# Machine-learning estimates (not calculations)

CdZnAsP [P212121] / ML-DFT (r2SCAN) (remark: without LO-TO splitting) / top optical phonon: 345 cm⁻¹
amorphous As13Si11S76 / an ML model of a learned potential / density: 2.14 g/cm³
Sr5P8 [C2/m], sulfur on the phosphorus site (SP), in the growth regime where the defect forms most readily / ML-r2SCAN+rVV10 with HSE06 band edges (remark: further charges may be stable) / formation energy with Fermi level in mid gap: 0.95 eV
YRhPd2B [P4/mmm], (1 0 3) face / ML-DFT (r2SCAN) / surface energy: 1.56 J/m²